ScLu₃O₆ in R3̄ by ML-r²SCAN + SOC → spin-splitting coefficient αVB 0.0000 eV Å
C₁₀H₁₃NOS in P1̄ by ML-r²SCAN + SOC → spin-splitting coefficient αVB 0.0000 eV Å
UNa₂OSe₃ in Immm by ML-r²SCAN + SOC → spin-splitting coefficient αVB 0.0000 eV Å
CsRbAgP in P21/m by ML-r²SCAN + SOC → spin-splitting coefficient αVB 0.0000 eV Å
ScZnHgCuTe₄ in I4̄ by ML-r²SCAN + SOC → spin-splitting coefficient αVB 0.1842 eV Å
Ag₂Bi₅Rb₃S₁₀ in Pnnm by ML-r²SCAN + SOC → spin-splitting coefficient αVB 0.0000 eV Å
CaBa₅O₆ in C2/m by ML-r²SCAN + SOC → spin-splitting coefficient αVB 0.0000 eV Å
K2LiInCl6 in Fm-3m by ML-r²SCAN + SOC → spin-splitting coefficient αVB 0.0000 eV Å